Estimated by a model fitted to DFT

ML-predicted r2SCAN+rVV10 gives the cubic Cu(111)/cubic LaNi2(111) interface a W_sep of 2.74 J/m2. ML-predicted r2SCAN+rVV10 predicts that I4/mmm MoSi2(001) on P4/mmm NbIr(110) has a W_sep of 4.55 J/m2. ML-predicted r2SCAN+rVV10 predicts that the trigonal TiSe2(0001)/cubic Au(111) interface has a W_sep of 0.84 J/m2. ML-predicted r2SCAN+rVV10 predicts that the hexagonal Zr5Al3C(0001)/trigonal Ta2C(0001) interface has a W_sep of 4.49 J/m2. ML-predicted r2SCAN+rVV10 predicts that the orthorhombic FeB(001)/orthorhombic KNbO3(100) interface (remark: this method failed a lab check: work of separation) has a W_sep of 0.57 J/m2. ML-predicted r2SCAN+rVV10 gives I41/amd Sn(110) on Ibam Ti6Ge5(010) a W_sep of 2.06 J/m2. ML-predicted r2SCAN+rVV10 gives the cubic K2Te(111)/rhombohedral YOF(0001) interface a W_sep of 0.19 J/m2. ML-predicted r2SCAN+rVV10 predicts that the cubic Au(111)/cubic LaRh2(111) interface has a W_sep of 2.76 J/m2. ML-predicted r2SCAN+rVV10 predicts that I4/mmm TiAl3(101) on P-31c Ti6O(10-10) has a W_sep of 3.75 J/m2. ML-predicted r2SCAN+rVV10 gives the cubic Cr(110)/tetragonal Gd2BiO2(101) interface a W_sep of 2.39 J/m2. ML-predicted r2SCAN+rVV10 predicts that the cubic V(110)/tetragonal ZrO2(001) interface (remark: this method failed a lab check: work of separation) has a W_sep of 2.99 J/m2. ML-predicted r2SCAN+rVV10 predicts that the hexagonal Tc(10-10)/tetragonal ZrH2(101) interface has a W_sep of 3.39 J/m2. ML-predicted r2SCAN+rVV10 gives the orthorhombic TiGe2(010)/orthorhombic Ga(001) interface a W_sep of 1.51 J/m2. ML-predicted r2SCAN+rVV10 predicts that I41md TaAs(103) on I4/mmm Ca4Bi2O(001) (remark: this method failed a lab check: work of separation) has a W_sep of 0.77 J/m2. ML-predicted r2SCAN+rVV10 predicts that the TaN(10-10) [P-6m2]/hexagonal YSF(10-10) interface (remark: this method failed a lab check: work of separation) has a W_sep of 0.46 J/m2. ML-predicted r2SCAN+rVV10 gives the hexagonal Ru7B3(0001)/monoclinic Hf2Te(100) interface a W_sep of 3.5 J/m2.